Estimates for ideal, clean interfaces

ML-estimated r²SCAN+rVV10 run on Sr3SnO(110) on a Ti2Se(100) substrate finished: interfacial work of separation = 1.2 J m-2
ML-estimated r²SCAN+rVV10 run on F-43m TiNiSn(110) on F-43m LiZnP(110) finished: interfacial work of separation = 2.5 J m-2
ML-estimated r²SCAN+rVV10 run on Pm-3m HoMg(100) on F-43m SiGe(110) (remark: this method failed a lab check: work of separation) finished: interfacial work of separation = 3 J m-2
ML-estimated r²SCAN+rVV10 run on In(101) on a TaC(100) substrate finished: interfacial work of separation = 1.2 J m-2
ML-estimated r²SCAN+rVV10 run on La(001) on KCl(001) (rock salt structure) (remark: this method failed a lab check: a work of adhesion's change between two substrates) finished: interfacial work of separation = 0.4 J m-2
ML-estimated r²SCAN+rVV10 run on P-31m Ta2N(0001) on P-4m2 CdZnTe2(001) [zincblende (100)] (remark: this method failed a lab check: work of separation) finished: interfacial work of separation = 2.2 J m-2
ML-estimated r²SCAN+rVV10 run on PaN(111) on a LaSb(100) substrate finished: interfacial work of separation = 1.8 J m-2
ML-estimated r²SCAN+rVV10 run on CuTe(001) on a TaS3(10-1) substrate finished: interfacial work of separation = 0.2 J m-2